## Mg14NiBi (space group P3)
ML-r²SCAN results
Fermi-level density of states: 0.37 per eV per atom

## ORhY11 (space group C2/m)
ML-r²SCAN results
daylight transmission at 10 nm thickness: 33 %

## TlAu₆Zr (space group C2/m)
ML-r²SCAN results
atomisation energy per atom including spin-orbit effects: 3.8 eV per atom

## Si₂PoBiAuO₈ (space group P1)
ML-r2SCAN shifted to the HSE06 gap results
n(589 nm): 2.1

## LiNO3 (space group R3m)
ML-r²SCAN results
longitudinal piezoelectric e constant maximised over direction: 0.5 C/m²

## FeMo₃C₂ (space group P2₁)
ML-r²SCAN results
density ρ: 8.8 g/cc

## Mg9Mn3Be2Ni3Ru6 (space group Cmme)
ML-r²SCAN results
resistivity × MFP, worst axis: 44 ×10⁻¹⁶ Ω m²

## Ag(111) on TiAl-ended Ti3AlC(111) (antiperovskite structure)
ML-r2SCAN+rVV10 results
remark: this method failed a lab check
adhesion work (no more than twice the surface energy of the metal): 2.6 J m-2

## Au₄ZnV₂Ti (space group Pm)
ML-r²SCAN results
smallest eigenvalue of the unscreened plasma frequency tensor: 2.4 eV

## ZrPdNi (space group Cmme)
ML-r²SCAN results
absorption cross section per unit volume of a small sphere in water from 400 to 700 nm: 12 μm²/μm³

## Bi₂Sr₂O₂Te₃ (space group P1), neutral vacant Sr site, at the Sr-rich extreme
ML-r²SCAN results
total magnetic moment change ΔM: 0.0 Bohr magnetons

## La₆Sb₂AsS₃ (space group C2/m)
ML-r2SCAN+rVV10 results
C13: 51 GPa

## film of Ag(111) on Ta₂C(01−11)
ML-r2SCAN+rVV10 results
remark: this method failed a lab check
equilibrium contact angle: 10 degrees

## CdMn(CO3)2 (space group R-3)
ML-r2SCAN+U results
electron DOS mass mde: 0.8 m0

## Cu₂KICl₂ (space group P2₁/m)
ML-HSE results
real part of the refractive index: 1.8

## Sn₂Ga₁₂BaSb₄Te₃As₂ (space group P2₁/m)
ML-r2SCAN and r2SCAN+rVV10 results
below-bandgap Fresnel reflectance: 0.36